Estimated by a model fitted to DFT

CsCl-type LiTl(110) on top of cubic Pd₃Sn(111) was studied in ML-r²SCAN+rVV10, where its ideal work of separation equals 2.02 J/m².
α-Pt₂Si(101) on top of trigonal Ge₂As₂Te₅(0001) was studied in ML-r²SCAN+rVV10 (remark: this method failed a lab check: work of separation), where its ideal work of separation equals 1.31 J/m².
M-LiTa₃O₈(110) on top of monoclinic InTaO₄(010) was studied in ML-r²SCAN+rVV10, where its ideal work of separation equals 0.82 J/m².
Within ML-r²SCAN+rVV10, fcc Cu(100) on top of trigonal CdAs₂O₆(101̄2) (remark: this method failed a lab check: work of separation) is found to have an ideal work of separation of 1.48 J/m².
Within ML-r²SCAN+rVV10, tetragonal CuAu(110) on top of tetragonal Zr₂Ni(211) is found to have an ideal work of separation of 3.82 J/m².
hexagonal TaS₂(0001) on top of cubic GaSb(111)A was studied in ML-r²SCAN+rVV10 (remark: this method failed a lab check: work of separation), where its ideal work of separation equals 0.61 J/m².
Within ML-r²SCAN+rVV10, P63/mmc NiSb(10-10) on F-43m BN(100) (remark: this method failed a lab check: work of separation) is found to have an ideal work of separation of 0.8 J/m².
Within ML-r²SCAN+rVV10, Fm-3m Pb(100) on I4mm BaSrTi2O6(110) [perovskite (100)] (remark: this method failed a lab check: work of separation) is found to have an ideal work of separation of 0.57 J/m².